Rough figures, taken from calculations and perturbed at random.

Method: approximate HSE06; property: transition level below conduction band (+2/0); structure: the Cl-Si pair (Cl$_{\mathrm{O}}$–Si$_{\mathrm{Ga}}$) in monoclinic Ga$_{2}$O$_{3}$ (remark: at or just beyond a band edge in HSE06); value: 0.1 eV.
The table lists the approximate r2SCAN (VASP, relaxed) segregation energy from the bulk for B for Si in plane 2 (site 2, with 1 Ti and 4 Si as neighbours) at a contact of amorphous Ti0.50Si0.50 on Si, sample 26 as -0.67 eV.
Using approximate HSE06, we find that the energy relative to the main interface site (in place of P, in the interior of InP) for Bi in place of As or P at the interface of In0.5Ga0.5As on InP(001) (1.43×10¹⁴ per cm²) is 0.03 eV.
Property: segregation energy from the bulk; system: P for Si in plane 4 (site 1, with 4 Si as neighbours) at a contact of amorphous Pt0.50Si0.50 on Si, sample 3; approximate HSE06 with spin–orbit coupling value: about -0.8 eV.
In the case of monolayer PdSe2 on HfSiS, the unrelaxed work of separation from approximate r2SCAN+rVV10 is 0.37 J/m².
Entry for Pnma Sr2Ge(100) on Pnma YFeO3(110): approximate r2SCAN+rVV10 with HSE06 band edges conduction offset (film less substrate) = -0.3 eV.
As for the Au–vacancy pair moving on the Ni sublattice in fcc Ni (Fm$\bar{3}$m), the solute-vacancy binding energy (positive if they attract) with approximate r2SCAN comes out at 0.29 eV.
Note that the approximate r2SCAN migration barrier (in all three dimensions) for Be hopping between interstitial positions in bixbyite Y$_{2}$O$_{3}$ (Ia$\bar{3}$, q = +2) is 2.0 eV.
Turning to Rh alloyed with Co (T = 500 K), the approximate r2SCAN segregation energy at the deepest site amounts to about -0.48 eV.
In the case of W migration by the interstitial mechanism in HfSiO4 (I41/amd, zircon-type, charge +2, unpaired electrons: 2), the migration barrier (along [0 0 1]) from approximate r2SCAN is 1.05 eV.
With approximate r2SCAN+rVV10 with HSE06 band edges, the conduction offset (film less substrate) for R$\bar{3}$m Bi$_{2}$Se$_{3}$ (0001) on I4$_{1}$/a HfGeO$_{4}$ (001) is about -3.2 eV.
In this work, the migration barrier (in all three dimensions) for Pd hopping between interstitial positions in zinc-blende GaAs (F$\bar{4}$3m, q = 0) at the approximate r2SCAN level is 0.04 eV.
We report the approximate r2SCAN valence band offset (Si0.5Ge0.5 less Ge) for the interface of Si$_{0.5}$Ge$_{0.5}$ grown on (001) germanium (remark: the alloy is an ordered stand-in) as -0.26 eV.
